Estimates from a network trained on simulations for possibly hypothetical materials (not calculations):

Calculations on the gold manganese gallium selenide AuMn$_4$GaSe$_8$ (P4/mmm, No. 123) with ML-r2SCAN yield a Drude plasma frequency of 2.46 eV.